Estimated by a model fitted to DFT

| Compound | Functional | Remark | Work of separation [J/m²] |
|---|---|---|---|
| Cmce Ga(111) on Pm-3m LuMg(110) | ML-estimated r2SCAN+rVV10 | - | 2.5 |
| I4/mcm Co2B(101) on P6/mmm YB2(10-10) | ML-estimated r2SCAN+rVV10 | - | 5.71 |
| orthorhombic Cr₃C₂ (001)/hexagonal PtSn (10-10) stack | ML-estimated r2SCAN+rVV10 | - | 2.62 |
| Sr (001) bonded to wolframite-type InTaO₄ (−111) | ML-estimated r2SCAN+rVV10 | this method failed a lab check: a work of adhesion's change between two substrates | 2.42 |